# ML estimates (not calculations)

| compound | space group | functional | estimated electronic band gap [eV] |
|---|---|---|---|
| Ba4La2Cu2O9 | #4 | ML-r²SCAN | 1.21 |
| GdBe3Si4Ge2As9 | P1 | ML-r²SCAN | 0.62 |
| NiTiMoO6 | P1 | ML-r²SCAN | 1.75 |
| BeAl2SSe3 | #1 | ML-r2SCAN+rVV10 | 3.14 |
| Y12TaSi3Te14 | #164 | ML-r²SCAN | 0.00 |
| HfSn15O32 | #69 | ML-r²SCAN | 1.89 |
| CoNiBeSi | #42 | ML-r²SCAN | 0.00 |
| Ir9Si5 | #164 | ML-r²SCAN | 0.00 |
| GeSF2 | Pnna | ML-r2SCAN+rVV10 | 3.56 |
| Ru3Ni | P21/m | ML-r²SCAN | 0.00 |
| Y4RhNMg | Cmcm | ML-r²SCAN | 0.00 |
| Ag2Zn(PO4)F | #60 | ML-r²SCAN | 1.59 |
| TaW4C5 | #49 | ML-PBEsol | 0.00 |
| Cs4BeBi2 | #166 | ML-r2SCAN+rVV10 | 0.96 |
| K2Mn2Cr5Ni7O22 | #173 | ML-r2SCAN+U | 0.42 |
| K8Rb8UPaSe12 | #18 | ML-r2SCAN+rVV10 | 0.80 |
| Ba7ScCu4Sn12 | #8 | ML-r²SCAN | 0.00 |
| AcIn2AmO6 | #138 | ML-r²SCAN | 0.47 |
| LiCu2O4 | P2/c | ML-r²SCAN | 0.23 |
| SrZnNiO3 | #123 | ML-r²SCAN | 0.37 |
| Ba3SnCO14 | #123 | ML-r2SCAN+rVV10 | 1.16 |
| K2TlVInAgF14 | P21 | ML-r2SCAN+U | 0.93 |
| CaAl | #139 | ML-r²SCAN | 0.00 |
| Tl4GaF7 | #12 | ML-r2SCAN+rVV10 | 3.53 |